amorphous Ta-Zr-O (cation ratio Ta:Zr = 55:45) / ML-r²SCAN+rVV10 (remark: a learned potential made the glass) / volumetric mass density 6.9 g/cm^3
monoclinic SrSiN₂ in P2₁/c, No. 14 / ML-r²SCAN / static relative permittivity 15
amorphous Fe64P22Zr14 / ML-r²SCAN (remark: a learned potential made the glass; the modulus is about 15% above a fully relaxed glass's) / elastic modulus 140 GPa
AlGaN (Al content 62.5%)/CdZnO (Cd content 18.75%), (101̄0) orientation, at the in-plane lattice constant of MgO / ML-HSE06 with spin–orbit coupling (remark: this method failed a lab check) / valence band offset ΔE_v (positive if lower in the second layer) -0.6 eV
orthorhombic Ga₂CaO₂ in Immm, No. 71, (011) facet / ML-r²SCAN+rVV10 / IP 4.4 eV
Cs5AsTe4S12 in P42/m / ML-r²SCAN+rVV10 / hole eff. mass 1.6 m₀
triclinic CaCsBP₂O₈ in P1̄, No. 2 / ML-r²SCAN (remark: without LO-TO splitting) / highest Γ-point phonon frequency 1288 cm⁻¹
orthorhombic ZrBaSe₃ in Pnma, No. 62, (001) facet, from the bulk band edges / ML-r²SCAN / IP 5.5 eV
amorphous (Hf₀.₅₂Te₀.₂₅Si₀.₁₄Zr₀.₀₉)O₂ / ML-r²SCAN+rVV10 (remark: a learned potential made the glass) / volumetric mass density 6.8 g/cm^3
cubic ZnMg₃S₄ in P4̄3m, No. 215, iron at the zinc position / ML-r²SCAN with HSE06 band edges (remark: further charges may be stable) / (0/−1) acceptor level above the valence band 3.9 eV
YB₂/F-terminated diamond (111) Schottky junction / ML-r²SCAN with HSE06 band edges (remark: this method failed a lab check) / electron injection barrier 0.8 eV
Ca4ZnO5 in C2/m, (201) surface, from the bulk band edges / ML-HSE / IP 5.2 eV
triclinic Si₉H₄BrErN₂S₈ in P1̄, No. 2 / ML-r²SCAN+rVV10 / hole eff. mass 4 m₀
amorphous germanium-antimony-tellurium-sulfur (6 at.% Ge, 20 at.% Sb, 65 at.% Te and 9 at.% S) / ML-r²SCAN (remark: a learned potential made the glass) / static dielectric constant ε_0 38
cubic CoIrGe₂ in Fm3̄m, No. 225, neutral vacant cobalt site, Co-rich chemical potentials / ML-r²SCAN / E_form -0.6 eV
monoclinic Ca₄Ba₂₈Te₃₁O in C2, No. 5, oxygen vacancy hopping, ion charge: 2, path: the easiest / ML-r²SCAN on a learned potential's paths / activation barrier for hopping 2.0 eV